crystal, theory, remark, CBM of the second layer relative to the first layer [eV]
interface of In0.25Al0.125Ga0.625N with In0.125Al0.625Ga0.25N grown on GaN(0001), ML-HSE06 + SOC, this method failed a lab check, 0.86
In0.25Al0.1875Ga0.5625As/In0.25Al0.0625Ga0.6875P on InP(001), ML-HSE06 + SOC, this method failed a lab check, 0.28
interface of AlGaAs (Al content 62.5%) with Al0.5Ga0.5As0.375Sb0.625 grown on InP(110), ML-HSE06 + SOC, this method failed a lab check, 0.29
interface of ZnSTe (Te content 62.5%) with HgZnSe (Hg content 31.25%) grown on InP(001), ML-HSE06 + SOC, this method failed a lab check, -1.00
interface of In0.5625Ga0.4375As0.5P0.5 with In0.5Ga0.5As0.5Sb0.5 grown on InP(001), ML-HSE06 + SOC, this method failed a lab check, 0.08
interface of SiGe (Ge content 34.375%) with SiGe (Ge content 50%) grown on Si(001), ML-HSE06 + SOC, this method failed a lab check, 0.07
interface of HgS with HgMgSe (Hg content 43.75%) grown on GaSb(001), ML-HSE06 + SOC, this method failed a lab check, 0.81
GaSb/In0.375Al0.5Ga0.125As on InP(001), ML-HSE06 + SOC, this method failed a lab check, -0.38
interface of Al0.9375Ga0.0625As0.0625Sb0.9375 with InAsP (P content 25%) grown on In0.75Al0.25As(001), ML-HSE06 + SOC, this method failed a lab check, -1.11
interface of InAlP (In content 12.5%) with AlAs grown on GaAs(001), ML-HSE06 + SOC, this method failed a lab check, 0.31
Ge/Zn0.8125Mg0.1875S0.1875Se0.8125 on Al0.875Ga0.125As(110), ML-HSE06 + SOC, this method failed a lab check, 0.08
Al0.8125Ga0.1875P/AlP on GaAs(001), ML-HSE06 + SOC, this method failed a lab check, -0.09
interface of InGaP (In content 50%) with GaAsP (P content 43.75%) grown on GaAs(001), ML-HSE06 + SOC, this method failed a lab check, 0.08
GaAs0.0625Sb0.9375/AlAs0.625Sb0.375 on InP(110), ML-HSE06 + SOC, this method failed a lab check, 0.11
ZnSe/Zn0.875Cd0.125S0.3125Se0.6875 on GaAs0.75Sb0.25(001), ML-HSE06 + SOC, this method failed a lab check, -0.09
Si/Si0.71875Ge0.28125 on Ge(110), ML-HSE06 + SOC, this method failed a lab check, 0.16